Please note that all values here are machine-learned estimates of the indicated method's results, not actual calculations or measurements. Some random noise has been added.

The ML-estimated r2SCAN value of the interfacial segregation energy for one Au atom in an interstitial position at the plane of contact between Hf2Cu and Si(001) (remark: an idealized interface) is -3.64 eV.
Within the ML-estimated r2SCAN approximation, the relaxed work of separation (impurity left on the energetically preferred surface) for α-cristobalite-type SiO2(101) covered first with Mg at 0.83 monolayer coverage and then with Pt(001) (remark: not checked against measurements) takes the value about 0.7 J/m2.
What does ML-estimated r2SCAN give for the interface segregation energy (referenced to the dopant inside the semiconductor, negative if the best interface site attracts it) of S at a site normally held by Si at the buried interface of Sc5Sn3-covered Si(001) (remark: an idealized interface)? about -3.4 eV.
If ML-estimated r2SCAN is used for the Te-on-Si substitution at the interface of WNi4 on Si(110) (remark: an idealized interface), the resulting segregation energy (dopant energy at the best interface site minus that inside the semiconductor) is -1.63 eV.
The entry for the Fe interstitial at the Si(111) face beneath a layer of Ta2AlC (remark: an idealized interface) records the ML-estimated r2SCAN segregation energy (minimum dopant energy over interface sites minus its energy within the semiconductor) as -2.5 eV.
[ML-estimated HSE06] The pairing energy (isolated neutral defects minus neutral pair, positive if bound) for Fe on the Si sublattice next to In substituting for Si in SiGe, ordered as zinc blende (the real alloy is random) is 0.6 eV.
The ML-estimated HSE06 data give the association energy (energy released on pairing, with all species neutral) for interstitial Cr as a nearest neighbour of Hf occupying one Ge site in SiGe as about 1.2 eV.
Here the pair dissociation energy (energy needed to split the neutral pair into isolated neutral defects) for the Sc_i defect taken up by a vacancy on the As sublattice in BAs is given by ML-estimated HSE06 as 4.0 eV.
For a system consisting of Mg(0001) on B-ended aluminium diboride-type MgB2(0001) with 7.0e14 atoms/cm² of P trapped beneath the film (remark: not checked against measurements), the ML-estimated r2SCAN interfacial work of separation (both surfaces relaxed, impurity retained by the one that binds it more strongly) is 1.63 J/m².
Here the total association energy (energy released when the vacancy and all dopants come together, all species neutral) for the Bi3GaV complex in germanium is given by ML-estimated HSE06 as 5.52 eV.
What does ML-estimated r2SCAN give for the dopant segregation energy of interstitial Au at the Si(110) face beneath a layer of NbH2 (remark: an idealized interface)? about -2.73 eV.
Based on ML-estimated r2SCAN, the interfacial segregation energy for the Te_Ge substitutional defect at the interface between Yb3Ge5 and Ge(111) (remark: an idealized interface) is estimated at -1.9 eV.
Checked the ML-estimated r2SCAN+rVV10 relaxed work of separation (cost per unit area of detaching the film, with the impurity on the more favourable face) for Ru(0001) deposited over 0.54 ML of N on TiSi2(010) (C54 structure) (remark: this method has passed no lab check, and failed one on pairs that react) and got about 3.59 J/m2.
ML-estimated HSE06 | the Co_i defect with Si at a site normally held by O as its nearest neighbour in TiO2 (P42/mnm) | pair binding energy (energy of the isolated neutral defects minus that of the neutral pair) | 0.65 eV
This section concerns W(110) on SrO-ended SrTiO3(001) (cubic perovskite structure) with an amount of F equivalent to 0.33 ML where the two meet (remark: not checked against measurements), whose relaxed work of separation (cost per unit area of detaching the film, with the impurity on the more favourable face) in ML-estimated r2SCAN is 0.97 J/m².
Within the ML-estimated r2SCAN approximation, the bulk-to-interface segregation energy for a substitutional Te atom at the buried interface of V5Si3-covered SiGe(001) (remark: an idealized interface) takes the value about -2.6 eV.
Question: For Au on the Ge sublattice and the Au-on-Si substitution on neighbouring sites in SiGe, what is the binding energy (cost of moving the two defects far apart, all species neutral) in ML-estimated HSE06? Answer: 0.37 eV.
